## AlAs1−xPx (x = 0.375)/InP1−xSbx (x = 0.0625) grown on InP(001)
ML-HSE06 with spin–orbit coupling results
remark: this method failed a lab check
hole barrier from the first layer into the second: -0.20 eV

## In0.0625Ga0.9375As0.4375P0.5625/AlAs1−xPx (x = 0.25) grown on AlAs(001)
ML-HSE06 with spin–orbit coupling results
remark: this method failed a lab check
hole barrier from the first layer into the second: 0.49 eV

## InxGa1−xAs (x = 0.8125)/In0.0625Ga0.9375As0.0625P0.9375 grown on AlAs0.5P0.5(001)
ML-HSE06 with spin–orbit coupling results
remark: this method failed a lab check
hole barrier from the first layer into the second: 0.71 eV

## InxGa1−xAs (x = 0.3125)/GaAs1−xPx (x = 0.4375) grown on GaAs(001)
ML-HSE06 with spin–orbit coupling results
remark: this method failed a lab check
hole barrier from the first layer into the second: 0.26 eV

## AlAs0.125P0.375Sb0.5/Si1−xGex (x = 0.5625) grown on GaAs(001)
ML-HSE06 with spin–orbit coupling results
remark: this method failed a lab check
hole barrier from the first layer into the second: -0.23 eV

## AlAs/InxAl1−xP (x = 0.3125) grown on InP(001)
ML-HSE06 with spin–orbit coupling results
remark: this method failed a lab check
hole barrier from the first layer into the second: 0.17 eV

## InxGa1−xAs (x = 0.125)/In0.625Ga0.375As0.625Sb0.375 grown on AlAs0.75P0.25(001)
ML-HSE06 with spin–orbit coupling results
remark: this method failed a lab check
hole barrier from the first layer into the second: -0.71 eV

## ZnSe/HgS0.6875Se0.3125 on GaAs(001)
ML-HSE06 with spin–orbit coupling results
remark: this method failed a lab check
hole barrier from the first layer into the second: -0.43 eV